Predictions of a model fitted to DFT (not calculations).

Crystal	Space group	Theory	ΔH_f [eV per atom]
Al3Sc6H7N2O6	Cc, #9	ML-r2SCAN+rVV10	-2.1
PtNiCa	Imma, #74	ML-r²SCAN	-0.6
CaCr2NiP2Ru9	I4/mmm, #139	ML-r²SCAN	-0.2
TaTiP2	Imm2	ML-r²SCAN	-1.1
W2Al3LiTe8	Imm2, #44	ML-r²SCAN	-0.4
KLaBiTa3O11	P23	ML-r2SCAN+U	-3.0
MoTaZn2O6	P21/m, #11	ML-r2SCAN+U	-2.2
Mg2Mn4Si3	Cmce	ML-r²SCAN	-0.2
PtCuF6	I41, #80	ML-r²SCAN	-1.6
Sn5La8Te	I-4, #82	ML-r²SCAN	-1.0
TiPtZn	P-3m1	ML-r²SCAN	-0.7
SnMgSbAs	Cc, #9	ML-r2SCAN+rVV10	-0.3
boron selenide (B2Se3)	P31, #144	ML-HSE06	-0.2
Mo3GaO6	C2/m, #12	ML-r²SCAN	-1.8
Ir7CdMg8F48	R-3, #148	ML-r²SCAN	-2.5
Nb2Ta4Sc2O7	R3, #146	ML-r²SCAN	-2.4